Surrogate-model predictions

formula; functional; remark; work of separation [J m⁻²]
NbAs (001)/TiSb2 (101) junction; surrogate r2SCAN+rVV10; -; 3.37
Pm-3n W(111) on P4/mmm FeNi(100); surrogate r2SCAN+rVV10; -; 5.72
In(101) on PdCoO2(01−12) (delafossite structure); surrogate r2SCAN+rVV10; this method has passed no lab check, and failed one on pairs that react; 1.53
P21/c MoO2(10-1) on P-3m1 SiTe2(0001); surrogate r2SCAN+rVV10; -; 0.32